Crystal & Symmetry & Method & Bulk elastic modulus [GPa] \\
\hline
tetragonal RuMg$_2$Sc$_2$ & I4/mmm, no. 139 & ML-r2SCAN & 64 \\